Ag2HgGeS4 (I-4), (101) surface / an ML model of the study of adsorption in HSE06+D4 (starting from r²SCAN's structures) / energy of adsorption of CO from the D4-corrected HSE06 hybrid functional -0.4 eV
HfZrZn2 (Fm-3m), (311) face / ML-DFT-r2SCAN / work function φ 3.8 eV
Li2CuIn2 (R-3m), neutral Cu vacancy (VCu), copper chemical potential at its upper limit / ML-DFT-r2SCAN / formation energy 0.3 eV
Li5Ca2NbCuO12 (P-1) / ML-G0W0 with spin-orbit coupling / predicted VBM–CBM gap 2.6 eV
Hf0.58Zr0.36Al0.06O1.97 glass / ML-DFT-r2SCAN (remark: a learned potential made the glass) / static dielectric constant 20
ScAs/4H-SiC(0001) / ML-r²SCAN with HSE06 band edges (remark: this method failed a lab check) / electron injection barrier 1.5 eV
Zn8Cu4Te3SeO24 (P1) / ML-r²SCAN+U and HSE06 / high-frequency relative permittivity 3.9
LiBi2VO6 (R3), (10-14) face, from the bulk band edges / ML-DFT-HSE06 / ionization energy 7.0 eV
CaIn (I4/mmm) / ML-DFT-r2SCAN / electron-phonon resistivity at 300 K 23 μΩ-cm
Ac2ScGaO6 (R-3), interstitial Ga (Ga(i)) / ML-DFT-HSE06 (remark: further charges may be stable) / (0/-1) CTL above the VBM 4.7 eV
Ba2AsH (I41/amd) / ML-HSEsol (remark: without LO-TO splitting) / highest optical phonon frequency at Γ 713 cm-1
ThNi2(0001) [P6/mmm]/SrSnO3(010) [Pnma] interface / ML-r²SCAN+rVV10 with HSE06 band edges (remark: this method failed a lab check) / electron injection barrier 0.0 eV
In2MoO6 (P42/mnm) / ML-DFT-HSE06 / formation energy per atom -1.7 eV per atom
K2Np3Tl2C3O15 (Cm) / ML-DFT-r2SCAN / effective mass of holes 23 m_0
bismuth triselenide (Bi2Se3) (R-3m), Sn at the Bi position (SnBi) / ML-DFT-HSE06 (remark: further charges may be stable) / (0/-1) CTL above the VBM 0.4 eV
PdCuZn (I4mm), (105) surface / ML-RPBE / adsorption energy of CH3 calculated with the RPBE functional 1.2 eV